Throughout this document, values are a machine-learned model's estimates of what the named functional would produce, not calculations or measurements. Some random noise has been added.

At the ML-HSE06 level, the pair binding energy for substitutional Cr and the Li_i defect in adjacent positions in the C (Fd-3m) lattice (remark: all defects neutral) is about 3.7 eV.
The pairwise binding energy that ML-HSE06 assigns to a single F atom replacing O next to B at an interstitial site in La2O3 (remark: all defects neutral) is 0.6 eV.
Here the binding energy (neutral pair relative to its separate neutral parts, positive if bound) for bulk 2H-WSe2 containing one Cu atom in an interstitial position and interstitial Mn as nearest neighbours is given by ML-HSE06 as 0.26 eV.
Applied to the Bi-on-Be substitution immediately neighbouring the Bi-on-O substitution in wurtzite BeO, ML-HSE06 gives the neutral-state binding energy as about 3.1 eV.
